Estimates, from a fitted model

For each compound: ML-estimated thermal conductivity [W/(m K)]; ML-estimated formation enthalpy [eV per atom]; ML-estimated Debye θ [K]; ML-estimated incompressibility [GPa]
LiHo₃Sn₂O₈F₂ is 1.9 -3.12 424 140
BrHO₃ is 1.5 -0.25 247 17
Ga3SbSe3 is 2.0 -0.63 243 43
Cd₀.₄₉Sr₀.₅₁F₂ is 2.1 -3.32 327 77
Eu₂Te₄SO₁₄ is 1.7 -1.88 278 54
BaGeP₂ is 4.1 -0.72 270 50
germanium carbide is 536 0.12 741 200
Eu₂Bi(BO₃)₂Cl is 2.2 -2.72 317 73
PrNi₉Ge₄ is 9 -0.43 347 160
Ag₃HfS₃.₇₈Se₀.₂₂ is 0.43 -0.73 172 48
Na₂Cu₄Se₃ is 0.8 -0.57 220 45
Rb3Ag8S6 is 0.40 -0.50 175 37
ordered K₀.₅Li₀.₅GdWSe₅ is 0.9 -1.09 173 28
Tb3Sc5O12 (space group Ia-3d) is 5.7 -3.93 553 170
In₁.₉₄CdCu₁.₀₆Se₄ is 2.7 -0.58 206 52
As₂NiSe₆ is 2.1 -0.18 196 30
Nb₂Pt is 11 -0.42 319 250
KPb₃Cl₁₃ is 0.54 -0.93 130 14
Cu₃NbS₃.₆₁Se₀.₃₉ is 3.0 -0.70 289 44
Sr₂PrReS₆ is 0.9 -1.71 274 64
BaAl₂GeS₆ is 1.0 -1.37 292 38
BaIn₂SiS₆ is 0.77 -1.19 245 38
Pr₂ZnS₄ is 1.4 -1.98 287 68
Zn₀.₉Ba₀.₁F₂ is 2.5 -2.80 371 90
Eu₂Ho₀.₉₂Sc₀.₀₈TaO₆ is 2.4 -3.54 377 140
Sr₃Hf₅As₆Se₂₂ is 0.8 -1.04 191 31
Eu₀.₆₆Sr₀.₃₄O is 2.4 -3.15 357 100
TeCoBi is 2.8 -0.15 243 80
Tl3SbTe4 is 0.51 -0.22 114 24
Cu3NbS3.71Se0.29 is 3.2 -0.70 289 44
Ni₀.₀₅Cr₀.₉₅Te₂ is 3.4 -0.32 197 40
AlTm3O6 is 4.4 -3.85 450 170